# A fitted model's guesses for real and hypothetical materials

a (001)-oriented CuNi(OH)$_4$ surface (P$\bar{1}$) was studied in ML-r²SCAN+U+rVV10, where its ionization potential (IP) equals 4.17 eV.
Within ML-r²SCAN+rVV10, AlMgAu2Si5 (C2/m) is found to have an estimated E$_g$ of 0.00 eV.
Within ML-r²SCAN+rVV10, AlSiAsO$_6$ (P312) is found to have an E$_{form}$ of -2.44 eV atom⁻¹.
Within ML-HSE06 on a learned potential's paths, oxygen vacancy hopping in GeO$_2$ (P4$_2$/mnm) (ion charge: -2, path: the easiest) is found to have a migration barrier of 1.72 eV.
Within ML-r²SCAN+rVV10, Sc5Sn2Sb2 (Cmce) is found to have a plasma frequency of 1.63 eV.
Within ML-r²SCAN, the (11-20) surface of Zr4AuGaN2 (P-6m2) is found to have a surface energy σ of 1.76 J/m².
amorphous Hf$_{18}$Al$_{10.7}$Zr$_{9.6}$O$_{42.6}$N$_{19.1}$ was studied in ML-r²SCAN+rVV10 (remark: a learned potential made the glass), where its gravimetric density equals 7.24 g/cc.
the RhTe$_2$/monolayer PtSe$_2$ contact was studied in ML-r²SCAN+rVV10 with HSE06 band edges (remark: this method failed a lab check), where its n-SBH equals 0.83 eV.
amorphous aluminum boron silicon oxide (Al$_{0.56}$B$_{0.27}$Si$_{0.17}$O$_{1.585}$) was studied in ML-r²SCAN+rVV10 (remark: a learned potential made the glass), where its gravimetric density equals 2.63 g/cc.
Within ML-HSE06 + SOC, the InP$_{0.25}$As$_{0.75}$/Hg$_{0.1875}$Cd$_{0.5}$Mg$_{0.3125}$Se heterojunction, coherently strained to (110)-oriented InAs (remark: this method failed a lab check) is found to have an E$_v$(first layer) - E$_v$(second layer) of 0.82 eV.
the Ga$_{0.25}$In$_{0.75}$As/Al$_{0.375}$In$_{0.625}$As heterojunction, coherently strained to (001)-oriented GaSb was studied in ML-HSE06 + SOC (remark: this method failed a lab check), where its E$_c$(second layer) - E$_c$(first layer) equals 0.47 eV.
Nb$_2$PdCu$_3$ (P6$_3$/mmc) was studied in ML-r²SCAN, where its resistivity ρ at 300 K equals 33.7 μΩ cm.
a ($\bar{1}$12)-oriented Hf$_3$TiS$_8$ surface (P$\bar{1}$) (from the bulk band edges) was studied in ML-HSE06, where its ionization potential (IP) equals 6.63 eV.
the KSb$_{0.25}$Ta$_{0.75}$O$_3$/SrHfO$_3$ heterojunction, coherently strained to (001)-oriented LSAT was studied in an ML model of a dielectric-dependent hybrid + SOC (remark: this method failed a lab check), where its E$_c$(second layer) - E$_c$(first layer) equals 2.20 eV.
Interstitial Rh in Y2TeS2 (Immm) was studied in an ML model of the study of a defect (r²SCAN+rVV10, against HSE06's band edges) (remark: further charges may be stable), where its defect formation energy for a midgap Fermi level, minimized over the allowed atomic chemical potentials equals 1.54 eV.
Within ML-r²SCAN, Ba2Pd (R-3m) is found to have a bulk modulus of 12.7 GPa.
Within ML-r²SCAN, Ca$_2$RhGa$_7$ (P$\bar{4}$m2) is found to have an E$_{form}$ of -0.50 eV atom⁻¹.
monolayer ZrSe2 on Fe(110) was studied in ML-r²SCAN+rVV10, where its unrelaxed separation energy per unit area equals 1.62 J/m².
Within ML-r²SCAN, a (011) slab of LaNiO$_2$(O$_2$) (P2$_1$/c) is found to have a surface energy σ of 0.72 J/m².
a (101)-oriented scheelite-type LaAsO$_4$ surface (from the bulk band edges) was studied in ML-r²SCAN, where its ionization potential (IP) equals 6.01 eV.
Within ML-r²SCAN+rVV10, Li$_2$Al$_5$P$_5$Se$_3$S$_6$ (C2/c) is found to have an isotropic average of the lattice thermal conductivity tensor at 300 K without isotopic disorder (phonon Boltzmann equation, r2SCAN meta-GGA) of 6.8 W/(m·K).
Within ML-r²SCAN, a stack with a mixed oxide of sodium (75%) and titanium (25%) between amorphous SiO$_2$ and amorphous HfO$_2$ (remark: a learned potential made the glass; this method failed a lab check; the HfO2 is largely crystalline) is found to have a gate threshold voltage shift of -1.326 V.
Within ML-r²SCAN+rVV10, the point defect $\mathrm{v_{Sn}}^{0}$ in Ta$_6$SnTe (Cmcm) (Sn-rich) is found to have a formation energy of 3.03 eV.
Cs$_3$MgF$_5$ (P2$_1$/c) was studied in ML-r²SCAN (remark: without LO-TO splitting), where its maximum zone-center phonon frequency (no LO-TO splitting) equals 524 cm^-1.
Sr$_2$Tc (Cmmm) was studied in ML-r²SCAN, where its estimated E$_g$ equals 0.00 eV.
crystalline WIrC$_2$ on top of amorphous HfO$_2$ was studied in ML-r²SCAN (remark: a learned potential made the glass), where its unrelaxed interfacial separation energy per unit area equals 1.70 J/m².
Within ML-r²SCAN+rVV10, amorphous Cu75Ta25 oxide (remark: a learned potential made the glass) is found to have a gravimetric density of 6.71 g/cc.
Within ML-r²SCAN, Ba$_4$Zr$_3$ZnSn$_{16}$ (P2/m) is found to have a shear elastic modulus of 27.7 GPa.
AgAl$_2$O$_4$ (P2$_1$/m) was studied in ML-r²SCAN, where its hole effective mass equals 1.81 m_0.
Within ML-r²SCAN, a film of Mo$_3$P on BP(001) is found to have a γ$_{int}$ of 1.49 J/m².
Within ML-r²SCAN, an isolated W solute atom in Mn (P4$_1$32) is found to have a solution energy referenced to the solute's elemental chemical potential of 0.62 eV.
Within ML-r²SCAN+rVV10, the I4/mmm Ca$_4$Sb$_2$O(001)/P6$_3$/mmc Ti$_2$GaC(0001) interface (remark: this method failed a lab check) is found to have an interfacial work of separation of 1.90 J/m².